# ML estimates for materials that may not exist

ML-r2SCAN run on amorphous Te62Y28Zn10 oxide (remark: a learned potential made the glass) finished: static dielectric constant = 17
ML-r2SCAN run on non-crystalline In2O3–TiO2 (60 mol% In2O3, 40 mol% TiO2) (remark: a learned potential made the glass) finished: static dielectric constant = 19
ML-r2SCAN run on non-crystalline Si0.51Al0.39Zr0.1O0.7N0.73 (remark: a learned potential made the glass) finished: static dielectric constant = 10
ML-r2SCAN run on non-crystalline Sn29Te59S12 (at.%) (remark: a learned potential made the glass) finished: static dielectric constant = 37
ML-r2SCAN run on non-crystalline ZnO–In2O3–Ga2O3–SnO2 (59.1 mol% ZnO, 18.1 mol% In2O3, 16.1 mol% Ga2O3, 6.7 mol% SnO2) (remark: a learned potential made the glass) finished: static dielectric constant = 14
ML-r2SCAN run on amorphous P38C29H33 at 2.021 g/cm³ (remark: a learned potential made the glass) finished: static dielectric constant = 8
ML-r2SCAN run on non-crystalline SiO2–MgO–B2O3 (66.3 mol% SiO2, 31.6 mol% MgO, 2 mol% B2O3) (remark: a learned potential made the glass) finished: static dielectric constant = 5.6
ML-r2SCAN run on amorphous Zr50Ti41La9 oxide (remark: a learned potential made the glass) finished: static dielectric constant = 26
ML-r2SCAN run on non-crystalline K2O–SiO2–Al2O3 (43.2 mol% K2O, 48.5 mol% SiO2, 8.3 mol% Al2O3) (remark: a learned potential made the glass) finished: static dielectric constant = 7.0
ML-r2SCAN run on non-crystalline W28Ti19P8Se45 (at.%) (remark: a learned potential made the glass) finished: static dielectric constant = 18
ML-r2SCAN run on non-crystalline Ge7Sb25Te35Se33 (at.%) (remark: a learned potential made the glass) finished: static dielectric constant = 29
ML-r2SCAN run on amorphous Ni34Nb33Al19Si14 oxide (remark: a learned potential made the glass) finished: static dielectric constant = 13
ML-r2SCAN run on non-crystalline TiO2–SiO2 (63 mol% TiO2, 37 mol% SiO2) (remark: a learned potential made the glass) finished: static dielectric constant = 13
ML-r2SCAN run on amorphous Sb9Se91 (remark: a learned potential made the glass) finished: static dielectric constant = 11
ML-r2SCAN run on amorphous Si61Ba20N19 oxide (remark: a learned potential made the glass) finished: static dielectric constant = 7.1
ML-r2SCAN run on amorphous Ge25S65Te10 (remark: a learned potential made the glass) finished: static dielectric constant = 6.9
ML-r2SCAN run on non-crystalline Al0.46Zr0.35Ti0.19O0.79N0.65 (remark: a learned potential made the glass) finished: static dielectric constant = 20
ML-r2SCAN run on amorphous Ta68Ge21Zr11 oxide (remark: a learned potential made the glass) finished: static dielectric constant = 16
ML-r2SCAN run on amorphous Ti38Zr23Y22Si17 oxide (remark: a learned potential made the glass) finished: static dielectric constant = 19
ML-r2SCAN run on non-crystalline W38Ge25Te37 (at.%) (remark: a learned potential made the glass) finished: static dielectric constant = 20
ML-r2SCAN run on non-crystalline HfO2–B2O3–Li2O (61.1 mol% HfO2, 25.7 mol% B2O3, 13.2 mol% Li2O) (remark: a learned potential made the glass) finished: static dielectric constant = 12
ML-r2SCAN run on non-crystalline Si0.64Al0.36O1.32N0.33 (remark: a learned potential made the glass) finished: static dielectric constant = 6.2
ML-r2SCAN run on amorphous Y53Mo23Hf13B11 oxide (remark: a learned potential made the glass) finished: static dielectric constant = 17
ML-r2SCAN run on amorphous Ba96Al4 oxide (remark: a learned potential made the glass) finished: static dielectric constant = 18
ML-r2SCAN run on non-crystalline Si0.69B0.13P0.1Al0.08O1.3N0.43 (remark: a learned potential made the glass) finished: static dielectric constant = 4.9
ML-r2SCAN run on non-crystalline TiO2–PbO (63 mol% TiO2, 37 mol% PbO) (remark: a learned potential made the glass) finished: static dielectric constant = 29
ML-r2SCAN run on non-crystalline TiO2–CaO (73 mol% TiO2, 27 mol% CaO) (remark: a learned potential made the glass) finished: static dielectric constant = 25
ML-r2SCAN run on amorphous Ge48S21Te31 (remark: a learned potential made the glass) finished: static dielectric constant = 26
ML-r2SCAN run on non-crystalline ZnO–Y2O3–SnO2 (72.6 mol% ZnO, 11.7 mol% Y2O3, 15.6 mol% SnO2) (remark: a learned potential made the glass) finished: static dielectric constant = 15
ML-r2SCAN run on non-crystalline As57Te21Se14S8 (at.%) (remark: a learned potential made the glass) finished: static dielectric constant = 17
ML-r2SCAN run on a-Cr50Y22Si28 (at.%, mass density 2.903 g cm⁻³) (remark: a learned potential made the glass) finished: static dielectric constant = 17
ML-r2SCAN run on amorphous Ni62B27Al11 oxide (remark: a learned potential made the glass) finished: static dielectric constant = 9